| compound | symmetry | case | theory | remark | result |
|---|---|---|---|---|---|
| Au3GeHf2 | I4/mmm | - | ML-r2SCAN | - | smallest intraband plasma frequency 3.29 eV |
| ZrCoIn5 | P4/mmm | - | ML-r2SCAN | - | imaginary dielectric function ε2 (interband only) at 5 eV 9.5 |
| LaCo2F7 | P21 | - | ML-r²SCAN+U | - | largest spin magnetic moment in an atom-centered sphere 2.60 μ_B |
| ScCoF6 | P-1 | - | ML-r²SCAN+U | - | K 19 GPa |
| LaVON | P4/nmm | - | ML-r2SCAN | - | absorption cross section per particle volume (C_abs/V) for a small sphere immersed in water, 700 to 1350 nm 8.53 μm²/μm³ |
| Fr5CuSb2 | R-3m | - | ML-r²SCAN+rVV10 | - | predicted volumetric deformation potential of the energy gap -2.63 eV |
| MnCoPd2 | P4/mmm | - | ML-r2SCAN | - | C66 86.6 GPa |
| aluminum antimonide | P63mc | N incorporated on the Sb sublattice, optimal growth conditions for forming the defect | ML-r²SCAN+rVV10 with HSE06 band edges | further charges may be stable | formation energy at the VBM for charge state -1 4.23 eV |
| SrTiZnCd2PbO8 | R3 | - | ML-r²SCAN shifted to the HSE06 gap | - | refractive index for 589 nm light polarised parallel to the c-axis 2.21 |
| MgSc5Al5Fe3Cu | P-4m2 | - | ML-r2SCAN | - | ρ 3.96 g/cm3 |
| Ba2AgZnN | P21/m | - | ML-r²SCAN+rVV10 | - | DOS at the Fermi level (SOC included) 0.461 per eV per atom |
| CaCu2Al | P63/mmc | - | ML-r2SCAN | - | ρλ along the worst axis 29.4 ×10⁻¹⁶ Ω m² |
| Tl2PbTa2O7 | C2/m | - | ML-r²SCAN+rVV10 shifted to the HSE06 gap | - | birefringence Δn at 589 nm 0.049 |
| AgCuScCl5 | C2/c | - | ML-r2SCAN | - | r2SCAN gap without SOC 1.70 eV |
| Zr3Ru2RhAl3 | P-62m | - | ML-r2SCAN | - | rms electron group velocity at EF 3.60 ×10⁵ m/s |
| CoCu4As3H12F14 | C2 | - | ML-r²SCAN+U | - | energy of the lowest non-ferromagnetic order relative to the ferromagnetic state -6 meV per magnetic atom |